Machine-learning estimates, not calculations

Crystal & Functional & Remark & Work of separation [J/m2] \\
\hline
diyttrium carbide (0001) (R-3m) deposited on MgPSe$_{3}$ (0001) (R-3) & ML-r2SCAN+rVV10 & this method failed a lab check: work of separation & 2.39 \\
PtSn$_{2}$ (110) (Fm-3m) deposited on lead (100) (Fm-3m) & ML-r2SCAN+rVV10 & - & 1.01 \\
lanthanum hexaboride (111) (Pm-3m) deposited on copper (100) (Fm-3m) & ML-r2SCAN+rVV10 & - & 2.3 \\
hafnium ditelluride (0001) (P-3m1) deposited on cesium auride (110) (Pm-3m) & ML-r2SCAN+rVV10 & this method failed a lab check: work of separation & 0.44 \\
yttrium disilicide (001) (I4$_{1}$/amd) deposited on ScRh$_{3}$ (111) (Pm-3m) & ML-r2SCAN+rVV10 & - & 3.86 \\
Pm-3m TiRu(110) on Pm-3m K3OI(110) & ML-r2SCAN+rVV10 & this method failed a lab check: work of separation & 0.53 \\
zirconium ditelluride (0001) (P-3m1) deposited on Ba$_{2}$PCl (0001) (R-3m) & ML-r2SCAN+rVV10 & this method failed a lab check: work of separation & 0.23 \\
cesium lead bromide (100) (Pm-3m) deposited on germanium telluride (11-20) (R3m) & ML-r2SCAN+rVV10 & - & 0.36 \\